Machine-learning estimates for known or invented materials.

Formula; Symmetry; Method; Estimated energy gap [eV]
INa2O2; #15; ML-DFT-HSE06; 2.27
Sc2MgO5; P-1; ML-DFT-HSE06; 5.30